{"compound": "SrGa2O4", "space_group": "#14", "system": "T = 300 K", "method": "ML-r2SCAN", "κ_lat without phonon-isotope scattering [W/m·K]": 1.63}
{"compound": "Ag3TaO4", "space_group": "R3c", "method": "ML-HSE06", "electronic dielectric constant": 4.43}
{"compound": "CaLu2ZrS6", "space_group": "#12", "system": "(131) face", "method": "ML-r2SCAN+rVV10", "valence band maximum below the vacuum level [eV]": 5.97}
{"compound": "amorphous C92Sr8 oxide", "method": "an ML model of a learned potential", "density [g/cm³]": 3.08}
{"compound": "Ba5Zn4Cd6Br30", "space_group": "#5", "method": "ML-r2SCAN", "shear modulus [GPa]": 7.5}
{"compound": "Na5HfO2S", "space_group": "#123", "method": "ML-HSE06", "estimated band-gap energy [eV]": 0.00}
{"compound": "AgGa5Se8", "space_group": "#38", "system": "(010) face, from the bulk band edges", "method": "ML-HSE06", "valence band maximum below the vacuum level [eV]": 5.67}
{"compound": "Ag16AuSn7Te8S16", "space_group": "Cm", "system": "(001) surface", "method": "ML-r2SCAN+rVV10", "γ_surf [J/m²]": 0.39}
{"compound": "Rb2KNpF8", "space_group": "#119", "method": "ML-r2SCAN", "enthalpy of formation [eV/atom]": -3.41}
{"compound": "amorphous yttrium lanthanum oxynitride (Y0.81La0.19O0.557N0.628)", "method": "ML-r2SCAN+rVV10", "remark": "a learned potential made the glass", "elastic modulus [GPa]": 91}
{"compound": "Y3Al2Si2", "space_group": "#71", "method": "ML-r2SCAN", "bulk modulus B [GPa]": 84}
{"compound": "Cu2Mn2WTe6", "space_group": "#113", "method": "ML-HSE06", "estimated band-gap energy [eV]": 1.07}
{"compound": "CaSnGe", "space_group": "P3m1", "method": "ML-r2SCAN", "bare plasma frequency ωpl [eV]": 1.31}
{"compound": "Sr2ScPaO6", "space_group": "#1", "method": "ML-r2SCAN", "estimated band-gap energy [eV]": 3.61}
{"compound": "Ag2Zr4O9", "space_group": "#12", "system": "O vacancy (V_{O})", "method": "ML-DD-RSH-CAM", "remark": "further charges may be stable", "charge-state transition level (−/0) referenced to the VBM [eV]": 3.87}
{"compound": "Sr0.5Pb0.5ZrO3/PbZrO3 on PbHfO3(001)", "method": "an ML model of a dielectric-dependent hybrid+SOC", "remark": "this method failed a lab check", "valence-band edge of Sr0.5Pb0.5ZrO3 above that of PbZrO3 [eV]": 0.02}